| Formula | Theory | Grain boundary segregation free energy [eV] |
|---|---|---|
| Mo with N in solid solution (700 K) | ML-r²SCAN | -2.12 |
| Al with I in solid solution (650 K) | ML-r²SCAN | -1.78 |
| Ta with Sn in solid solution (450 K) | ML-r²SCAN | -0.46 |
| Pt dissolved in Co (hcp) at 850 K | ML-r²SCAN | -0.24 |
| Re in Pt at 600 K | ML-r²SCAN | -0.01 |
| Cu with Sr in solid solution (450 K) | ML-r²SCAN | -1.99 |
| Se in Cu at 900 K | ML-r²SCAN | -0.78 |
| Ir with P in solid solution (600 K) | ML-r²SCAN | -1.78 |
| Br in Ti at 500 K | ML-r²SCAN | -0.55 |
| Al with Hf in solid solution (600 K) | ML-r²SCAN | -0.33 |
| Cu with S in solid solution (650 K) | ML-r²SCAN | -0.97 |
| Ru with In in solid solution (550 K) | ML-r²SCAN | -0.74 |
| Cr in Cu at 650 K | ML-r²SCAN | -0.30 |
| Cu with Ba in solid solution (850 K) | ML-r²SCAN | -2.26 |
| Sc in hcp Co at 800 K | ML-r²SCAN | -0.68 |
| Ni with As in solid solution (600 K) | ML-r²SCAN | -0.63 |
| Rh with Tl in solid solution (550 K) | ML-r²SCAN | -0.82 |
| Pt with Br in solid solution (900 K) | ML-r²SCAN | -0.91 |
| Al with Pd in solid solution (900 K) | ML-r²SCAN | -0.36 |
| Au with Sb in solid solution (800 K) | ML-r²SCAN | -0.34 |
| Co with Ba in solid solution (600 K) | ML-r²SCAN | -2.21 |
| Ag with Br in solid solution (600 K) | ML-r²SCAN | -0.53 |
| Br in Ni at 450 K | ML-r²SCAN | -1.30 |
| Ni with N in solid solution (800 K) | ML-r²SCAN | -0.81 |
| Al with Ca in solid solution (850 K) | ML-r²SCAN | -1.06 |
| Ag with Tl in solid solution (450 K) | ML-r²SCAN | -0.27 |
| Cu with Mn in solid solution (450 K) | ML-r²SCAN | -0.24 |
| Mo with Zn in solid solution (600 K) | ML-r²SCAN | -0.55 |
| Ag with Mg in solid solution (650 K) | ML-r²SCAN | -0.13 |
| Ni in Ir at 450 K | ML-r²SCAN | -0.23 |
| Ni with Rh in solid solution (700 K) | ML-r²SCAN | -0.25 |
| Bi in Ni at 850 K | ML-r²SCAN | -1.14 |